Machine-learning estimates for materials that may not exist

With ML-r²SCAN, we obtain for BaTi$_{5}$N$_{6}$ [#12] a hydrostatic bulk modulus of 214 GPa. With ML-r²SCAN, we obtain for Y4Pt2Ga5 [P2/m] a hydrostatic bulk modulus of 81 GPa. Calculations on V$_{3}$S$_{2}$ [#39] with ML-r²SCAN yield a hydrostatic bulk modulus of 66 GPa. With ML-r²SCAN, we obtain for LiDyGe2 [Pnma] a hydrostatic bulk modulus of 65 GPa. With ML-r²SCAN, we obtain for Sr$_{4}$La$_{2}$Ni$_{9}$Ge$_{4}$Sb$_{8}$Rh$_{3}$ [#38] a hydrostatic bulk modulus of 92 GPa. Calculations on Ba$_{2}$YO$_{3}$F [#107] with ML-r²SCAN yield a hydrostatic bulk modulus of 84 GPa. Calculations on YO(TaO$_{3}$) [#14] with ML-r2SCAN+rVV10 yield a hydrostatic bulk modulus of 162 GPa. Calculations on InMnIr2 [P4/mmm] with ML-r²SCAN yield a hydrostatic bulk modulus of 206 GPa. With ML-r²SCAN, we obtain for Ti$_{4}$Nb$_{2}$In [#12] a hydrostatic bulk modulus of 118 GPa. With ML-r²SCAN, we obtain for La2Au3Sb [Fmmm] a hydrostatic bulk modulus of 79 GPa. Calculations on Ni$_{2}$GaGe$_{3}$ [#224] with ML-r²SCAN yield a hydrostatic bulk modulus of 124 GPa. With ML-r2SCAN+U, we obtain for Ca$_{2}$InGa$_{3}$FeWO$_{12}$ [#15] a hydrostatic bulk modulus of 134 GPa.